Output of a DFT surrogate for materials that may not exist (not first-principles results)

Calculations on amorphous (Nb2O5)0.562(ZrO2)0.266(MgO)0.172 with ML-r2SCAN+rVV10 (remark: a learned potential made the glass) yield an energy of formation from the elements of -2.99 eV per atom. With ML-r2SCAN+rVV10, we obtain for amorphous (ZnO)0.645(GeO2)0.28(Ga2O3)0.075 (remark: a learned potential made the glass) an energy of formation from the elements of -1.70 eV per atom. Calculations on amorphous Fe59W33Zr8 with ML-r2SCAN (remark: a learned potential made the glass) yield an energy of formation from the elements of 0.28 eV per atom. With ML-r2SCAN+rVV10, we obtain for amorphous Zn51Hf37Co12 oxide (remark: a learned potential made the glass) an energy of formation from the elements of -2.59 eV per atom. Calculations on amorphous Fe54W21Ta8B17 with ML-r2SCAN (remark: a learned potential made the glass) yield an energy of formation from the elements of 0.14 eV per atom. With ML-r2SCAN+rVV10, we obtain for amorphous (SiO2)0.83(B2O3)0.094(Li2O)0.076 (remark: a learned potential made the glass) an energy of formation from the elements of -2.86 eV per atom. Calculations on amorphous Ge84Al16 oxynitride with 12% N with ML-r2SCAN+rVV10 (remark: a learned potential made the glass) yield an energy of formation from the elements of -1.72 eV per atom. Calculations on amorphous (ZnO)0.767(SnO2)0.197(In2O3)0.036 with ML-r2SCAN+rVV10 (remark: a learned potential made the glass) yield an energy of formation from the elements of -1.62 eV per atom. With ML-r2SCAN+rVV10, we obtain for amorphous (GeO2)0.76(HfO2)0.24 (remark: a learned potential made the glass) an energy of formation from the elements of -2.17 eV per atom. Calculations on amorphous Al57Si24Hf19 oxynitride with 35% N with ML-r2SCAN+rVV10 (remark: a learned potential made the glass) yield an energy of formation from the elements of -2.53 eV per atom. Calculations on amorphous Ga38H62 (mass density 1.842 g cm⁻³) with ML-r2SCAN+rVV10 (remark: a learned potential made the glass) yield an energy of formation from the elements of 0.04 eV per atom. With ML-r2SCAN, we obtain for amorphous Ge80N20 (at.%) (remark: a learned potential made the glass) an energy of formation from the elements of 0.14 eV per atom. Calculations on amorphous Si51S38W11 oxide with ML-r2SCAN+rVV10 (remark: a learned potential made the glass) yield an energy of formation from the elements of -2.37 eV per atom. Calculations on amorphous (La2O3)0.818(SiO2)0.182 with ML-r2SCAN+rVV10 (remark: a learned potential made the glass) yield an energy of formation from the elements of -3.64 eV per atom. With ML-r2SCAN, we obtain for amorphous Mo69Ti31 (remark: a learned potential made the glass) an energy of formation from the elements of 0.18 eV per atom. With ML-r2SCAN, we obtain for amorphous Fe47W33Ge15B5 (remark: a learned potential made the glass) an energy of formation from the elements of 0.24 eV per atom. Calculations on amorphous Ca54Ti30Ta8B8 with ML-r2SCAN (remark: a learned potential made the glass) yield an energy of formation from the elements of 0.19 eV per atom. Calculations on amorphous Si0.45Ba0.32Zr0.23O0.319N0.907 with ML-r2SCAN+rVV10 (remark: a learned potential made the glass) yield an energy of formation from the elements of -1.82 eV per atom. Calculations on amorphous Ca75Ti15Mg7P3 with ML-r2SCAN (remark: a learned potential made the glass) yield an energy of formation from the elements of 0.07 eV per atom. With ML-r2SCAN+rVV10, we obtain for amorphous Ge25Sb55Te20 (remark: a learned potential made the glass) an energy of formation from the elements of 0.12 eV per atom. With ML-r2SCAN+rVV10, we obtain for amorphous (GeO2)0.53(PbO)0.47 (remark: a learned potential made the glass) an energy of formation from the elements of -1.61 eV per atom. Calculations on amorphous Hf0.53Al0.41Si0.06O0.916N0.586 with ML-r2SCAN+rVV10 (remark: a learned potential made the glass) yield an energy of formation from the elements of -2.67 eV per atom. Calculations on amorphous Si86Mg14 oxynitride with 14% N with ML-r2SCAN+rVV10 (remark: a learned potential made the glass) yield an energy of formation from the elements of -2.65 eV per atom. Calculations on amorphous Ga31Ge19Se50 with ML-r2SCAN+rVV10 (remark: a learned potential made the glass) yield an energy of formation from the elements of -0.39 eV per atom.